Machine-learning estimates, not calculations

Within estimated r2SCAN+rVV10, the Fm-3m K2Te(110)/Pnma LaFeO3(100) interface is found to have a work of separation of 0.87 J m⁻².

the P63/mmc Mo2GaC(10-12)/P42/nmc HfO2(101) interface was studied in estimated r2SCAN+rVV10 (remark: this method failed a lab check: work of separation), where its work of separation equals 1.33 J m⁻².

Within estimated r2SCAN+rVV10, I4/mmm TiAl3(112) on P6222 NbGe2(10-11) is found to have a work of separation of 2.56 J m⁻².

Within estimated r2SCAN+rVV10, the Pmmn Cu3Sn(100)/P-6m2 WC(10-10) interface is found to have a work of separation of 2.94 J m⁻².

Within estimated r2SCAN+rVV10, the Cmce P(010)/Pnma NdRhO3(100) interface is found to have a work of separation of 0.97 J m⁻².

the Fm-3m SrTe(100)/I222 Ag2BaSnSe4(001) interface was studied in estimated r2SCAN+rVV10, where its work of separation equals 0.35 J m⁻².

the I4/mmm TiAl3(101)/R-3m Bi(01-12) interface was studied in estimated r2SCAN+rVV10, where its work of separation equals 1.86 J m⁻².

the Cmcm VB(010)/Im-3m Na(100) interface was studied in estimated r2SCAN+rVV10, where its work of separation equals 1.06 J m⁻².

Within estimated r2SCAN+rVV10, Pna21 MgSiN2(010) on R-3m Sb2Te3(0001) is found to have a work of separation of 0.4 J m⁻².

Fd-3m HfW2(111) on Fd-3m YIr2(111) was studied in estimated r2SCAN+rVV10, where its work of separation equals 6.45 J m⁻².

the R-3m Ba2PCl(10-14)/Pm-3m Na3OCl(110) interface was studied in estimated r2SCAN+rVV10, where its work of separation equals 0.63 J m⁻².

Within estimated r2SCAN+rVV10, the I4/mcm Ir3Si(001)/Fd-3m MgSc2S4(100) interface (remark: this method failed a lab check: work of separation) is found to have a work of separation of 1.94 J m⁻².

Within estimated r2SCAN+rVV10, the P213 RuGe(100)/P4/nmm CaHBr(001) interface is found to have a work of separation of 0.33 J m⁻².

Fm-3m ThSe(100) on Fm-3m BaS(100) was studied in estimated r2SCAN+rVV10 (remark: this method failed a lab check: work of separation), where its work of separation equals 0.31 J m⁻².

Within estimated r2SCAN+rVV10, the P42/nmc Nb4O5(101)/P63/mmc Zr(0001) interface is found to have a work of separation of 3.48 J m⁻².

Within estimated r2SCAN+rVV10, the Fm-3m Cu(100)/P63/mmc Zr(10-10) interface is found to have a work of separation of 3.56 J m⁻².

Be(0001) on SrMoO4(112) (scheelite structure) was studied in estimated r2SCAN+rVV10 (remark: this method failed a lab check: a work of adhesion's change between two substrates), where its work of separation equals 0.8 J m⁻².

I4/mcm Nb5Si3(100) on Fm-3m Ag(111) was studied in estimated r2SCAN+rVV10, where its work of separation equals 2.6 J m⁻².

Within estimated r2SCAN+rVV10, Ce(001) deposited on Sc-ended ScB2(0001) (aluminium diboride structure) (remark: this method has passed no lab check, and failed one on pairs that react) is found to have a work of separation of 2.06 J m⁻².

Within estimated r2SCAN+rVV10, the P21/c MoO2(010)/R-3 CaPdF6(11-20) interface (remark: this method failed a lab check: work of separation) is found to have a work of separation of 1.21 J m⁻².

Within estimated r2SCAN+rVV10, the Pm-3m TbZn(111)/Pm-3m TmAu(100) interface is found to have a work of separation of 2.67 J m⁻².

Within estimated r2SCAN+rVV10, Fm-3m DyH2(111) on I-42d CuInTe2(001) (remark: this method failed a lab check: work of separation) is found to have a work of separation of 1.2 J m⁻².

Within estimated r2SCAN+rVV10, the P63/mmc Zr(10-10)/Cmce CoGe2(110) interface is found to have a work of separation of 3.79 J m⁻².

the Cmcm NiB(010)/Fm-3m ThP(100) interface was studied in estimated r2SCAN+rVV10, where its work of separation equals 2.21 J m⁻².